Estimates for ideal, clean interfaces

- orthorhombic BaZnF4 (010)/half-Heusler NdPdBi (110): ML-r²SCAN+rVV10 ideal work of separation 0.77 J m⁻²
- Pb(001) on MoO2(100) (tugarinovite structure): ML-r²SCAN+rVV10 (remark: this method has passed no lab check, and failed one on pairs that react) ideal work of separation 0.66 J m⁻²
- Im-3m W(100) on P-3m1 BaMg2As2(0001): ML-r²SCAN+rVV10 (remark: this method failed a lab check: work of separation) ideal work of separation 2.43 J m⁻²
- Fm-3m CoSi2(111) on P63/mmc Sr(0001): ML-r²SCAN+rVV10 ideal work of separation 2.07 J m⁻²